Estimates for ideal, clean interfaces

At the ML-predicted r2SCAN+rVV10 level, a film of P-421c Pd4Se(100) on Fm-3m magnesium selenide (100) (remark: this method failed a lab check: work of separation) shows a work of separation W_sep of 1.62 J m⁻².
According to ML-predicted r2SCAN+rVV10, a film of P63/mmc tantalum disulfide (0001) on P-3m1 titanium diselenide (0001) has a work of separation W_sep of 0.32 J m⁻².
At the ML-predicted r2SCAN+rVV10 level, P63mc CdBr2(0001) on P63/mmc MoSe2(0001) shows a work of separation W_sep of 0.25 J m⁻².
According to ML-predicted r2SCAN+rVV10, a film of R-3m SrZrN2(10-14) on R-3c aluminum fluoride (11-20) has a work of separation W_sep of 0.69 J m⁻².
According to ML-predicted r2SCAN+rVV10, a film of Fm-3m zirconium dodecaboride (111) on Fm-3m barium fluoride (111) (remark: this method failed a lab check: work of separation) has a work of separation W_sep of 0.7 J m⁻².
According to ML-predicted r2SCAN+rVV10, a film of P4/mmm CuAu(001) on I-42m Cu2CdGeTe4(001) (remark: this method failed a lab check: work of separation) has a work of separation W_sep of 1.78 J m⁻².
According to ML-predicted r2SCAN+rVV10, a film of P63/mmc AlTi4N3(0001) on R-3m boron subarsenide (01-12) (remark: this method failed a lab check: work of separation) has a work of separation W_sep of 4.87 J m⁻².
According to ML-predicted r2SCAN+rVV10, a film of P-62m tantalum nitride (10-11) on Im-3m lithium(110) has a work of separation W_sep of 2.18 J m⁻².
According to ML-predicted r2SCAN+rVV10, a film of I4/mmm diplatinum silicide (101) on I4/mmm Ba2HfS4(110) (remark: this method failed a lab check: work of separation) has a work of separation W_sep of 1.13 J m⁻².
According to ML-predicted r2SCAN+rVV10, a film of P-6m2 LiPd(10-10) on R32 nickel subsulfide (10-11) has a work of separation W_sep of 2.28 J m⁻².
According to ML-predicted r2SCAN+rVV10, the interface between aluminum(111) and baddeleyite-type hafnium oxide (−111) (remark: this method failed a lab check: a work of adhesion's change between two substrates) has a work of separation W_sep of 0.97 J m⁻².
At the ML-predicted r2SCAN+rVV10 level, a film of Pm-3m LaPb3(111) on P63/mmc Ti2InN(0001) shows a work of separation W_sep of 2.77 J m⁻².
According to ML-predicted r2SCAN+rVV10, a film of Pnnm iron diphosphide (001) on P42/mnm nickel fluoride (110) has a work of separation W_sep of 0.93 J m⁻².
According to ML-predicted r2SCAN+rVV10, the interface between calcium(111) and niobium carbide (110) (remark: this method has passed no lab check, and failed one on pairs that react) has a work of separation W_sep of 3.06 J m⁻².
At the ML-predicted r2SCAN+rVV10 level, a film of C2/m niobium diarsenide (10-1) on Fm-3m palladium(100) shows a work of separation W_sep of 3.12 J m⁻².
At the ML-predicted r2SCAN+rVV10 level, a film of P-6m2 molybdenum monocarbide (10-10) on P63/mmc SrAgP(10-12) (remark: this method failed a lab check: work of separation) shows a work of separation W_sep of 2.02 J m⁻².
According to ML-predicted r2SCAN+rVV10, a film of Fm-3m cobalt disilicide (111) on Imm2 Cu2SnTe3(101) has a work of separation W_sep of 1.52 J m⁻².
According to ML-predicted r2SCAN+rVV10, a film of P21/c strontium pyroborate (001) on P21/c lanthanum tantalate (100) has a work of separation W_sep of 1.86 J m⁻².
At the ML-predicted r2SCAN+rVV10 level, a film of I-42d cadmium silicon arsenide (101) on Fm-3m cesium fluoride (110) shows a work of separation W_sep of 0.52 J m⁻².
According to ML-predicted r2SCAN+rVV10, a film of P6/mmm niobium diboride (0001) on P63/m Ba4Ta2O9(0001) (remark: this method failed a lab check: work of separation) has a work of separation W_sep of 0.63 J m⁻².
According to ML-predicted r2SCAN+rVV10, the interface between iridium(111) and potassium magnesium fluoride (110) (remark: this method failed a lab check: a work of adhesion's change between two substrates) has a work of separation W_sep of 0.53 J m⁻².
According to ML-predicted r2SCAN+rVV10, a film of P63/mmc Ti2GaC(0001) on Cmcm Fe3Al2Si4(001) has a work of separation W_sep of 4.34 J m⁻².
At the ML-predicted r2SCAN+rVV10 level, a film of Fm-3m scandium antimonide (100) on Pnma La2TiO5(100) (remark: this method failed a lab check: work of separation) shows a work of separation W_sep of 1.31 J m⁻².
At the ML-predicted r2SCAN+rVV10 level, a film of Fm-3m titanium nitride (100) on Pbcm CaNb2O4(100) (remark: this method failed a lab check: work of separation) shows a work of separation W_sep of 1.42 J m⁻².